# Predictions of a model fitted to DFT (not first-principles results)

ML-HSE run on YPSe2S2 in #2 finished: optical birefringence = 0.316
ML-r²SCAN run on YBi2O4I in #1, temp. 300 K finished: κL along c = 1.36 W m-1 K-1